Properties predicted by machine learning for possibly hypothetical materials (not first-principles results)

Calculations on Ca4Mg (I4/m) with ML-DFT (r2SCAN) yield a color coordinate L* of 88.3.